Ag6NbTaSe4S4 (space group Cmm2) was studied in ML-r2SCAN+rVV10, where its estimated lowest direct energy gap with spin–orbit effects equals 1.93 eV.
Ba2SiTe5 (space group Cm) was studied in ML-r2SCAN+rVV10, where its estimated lowest direct energy gap with spin–orbit effects equals 0.60 eV.
RhGaBa3Se6 (space group R-3c) was studied in ML-GW (G0W0@r2SCAN), where its estimated lowest direct energy gap with spin–orbit effects equals 2.10 eV.
SnH9C12Se2N (space group R-3) was studied in ML-r2SCAN+rVV10, where its estimated lowest direct energy gap with spin–orbit effects equals 2.72 eV.
La2SbO2FeI (space group P21/m) was studied in ML-HSE06, where its estimated lowest direct energy gap with spin–orbit effects equals 1.08 eV.
ThAg2Ba2Se5 (space group C2/m) was studied in ML-HSE06, where its estimated lowest direct energy gap with spin–orbit effects equals 1.88 eV.
PbK6I8 (space group Fm-3m) was studied in ML-r2SCAN+rVV10, where its estimated lowest direct energy gap with spin–orbit effects equals 3.14 eV.
Within ML-r2SCAN, K3CsSe2O6 (space group P-3) is found to have an estimated lowest direct energy gap with spin–orbit effects of 4.78 eV.
Bi4MgS7 (space group Cm) was studied in ML-r2SCAN+rVV10, where its estimated lowest direct energy gap with spin–orbit effects equals 0.80 eV.
Within ML-r2SCAN, Bi2Cd4KCsO8 (space group I-4m2) is found to have an estimated lowest direct energy gap with spin–orbit effects of 1.56 eV.
BeAg4P10 (space group R3m) was studied in ML-r2SCAN, where its estimated lowest direct energy gap with spin–orbit effects equals 0.87 eV.
BeCuP2Se6 (space group R3) was studied in ML-GW (G0W0@r2SCAN), where its estimated lowest direct energy gap with spin–orbit effects equals 1.79 eV.